Estimates, from a fitted model

# ML-estimated bulk modulus [gigapascals]; ML-estimated volume per atom [Å³ per atom]
Cl7CsCuZn2, 16.8 26
NaH10I3O15, 22.9 10.9
Ni4LaGe12, 110 16.8
ReTa2, 260 16.8
NdFeAsO0.92F0.08, 96 16.9
ScMoGd, 71 23
Sn5Rh6Yb2, 145 18.3
H2S3, 8.7 17.3